Neural-network predictions for materials that may not exist (not first-principles results).

Crystal	Symmetry	System	Theory	E_form [eV]
Ni3WO6	R3	V_W×, W-rich conditions	ML-r2SCAN	13.2
BaAu2In2	P4/nmm	neutral Au vacancy, Au-rich	ML-r2SCAN	1.0
PbTiO4	P4/nbm	V_O×, O-rich conditions	ML-r2SCAN	1.6
NiMnAl4O9	Cc	V_O×, O-rich conditions	ML-r2SCAN	3.8
Sr2Ta5O9	P4/mmm	V_Ta×, Ta-rich conditions	ML-r2SCAN	1.6
Al17S21N3	P1	V_Al×, Al-rich conditions	ML-r2SCAN	4.6
yttrium vanadate	I41/a	v_V×, V-rich conditions	ML-r2SCAN	13.3
V4MoC2	Cmcm	v_C×, C-rich conditions	ML-r2SCAN	2.5
Ra3SiS5	Pnma	V_S×, S-rich conditions	ML-r2SCAN	3.2
NdB3C3	R-3c	V_B×, B-rich conditions	ML-r2SCAN	3.9
PbAl2Ti2O8	P-3	V_Ti×, Ti-rich conditions	ML-r2SCAN	14.0
Ba2Mg3O5	P4/nmm	V_Ba×, Ba-rich conditions	ML-r2SCAN	7.7
BaAgV3O9	P212121	v_Ba×, Ba-rich conditions	ML-r2SCAN	9.7
NbVNi14	P4/mmm	v_Nb×, Nb-rich conditions	ML-r2SCAN	3.0
scandium metaphosphate	Cc	V_P×, P-rich conditions	ML-r2SCAN	11.6
Ta8VC4S8	R-3m	v_S×, S-rich conditions	ML-r2SCAN+rVV10	3.5
C10H20N4O3	P-1	V_C×, C-rich conditions	ML-r2SCAN	0.4
Ba2Ta2AlPd3	C2/m	neutral Pd vacancy, Pd-rich	ML-r2SCAN	2.3
Ti4RuS8	C2/m	V_Ti×, Ti-rich conditions	ML-r2SCAN+rVV10	4.4
TaMoCN	P3m1	V_N×, N-rich conditions	ML-r2SCAN+D4	3.3
C12H16N3O2	C2/c	V_C×, C-rich conditions	ML-r2SCAN	0.1
ordered BeTe0.5Se0.5	Cm	V_Te×, Te-rich conditions	ML-r2SCAN+rVV10	4.4
TiMo2MnFe5Sc3	I-4m2	neutral Fe vacancy, Fe-rich	ML-r2SCAN	1.2
MgZrN2	Pna21	V_N×, N-rich conditions	ML-r2SCAN	4.4